Q: What does ML-r2SCAN give for NaScTiS4 [Imma] (at 300 K)?
A: The lattice thermal conductivity κ$_L$ for 100 nm grains is 1.67 W/(m K).

Task: estimate the ML-r2SCAN result for trigonal Rh$_{13}$In$_2$Zn$_9$Ca$_9$ [P3$_1$12, No. 151].
Answer: rms band velocity at the Fermi level 3.65 ×10⁵ m/s

Q: What does ML-r2SCAN+U give for trigonal AgNi$_7$Co$_8$Ca$_7$F$_{47}$ [P$\bar{3}$1c, No. 163]?
A: The transverse acoustic velocity is 2.82 km s⁻¹.

Q: What does ML-r2SCAN+U give for orthorhombic Ta$_3$HfCu$_3$O$_{11}$ [Immm, No. 71]?
A: The total magnetic moment per atom is 0.000 μ_B/atom.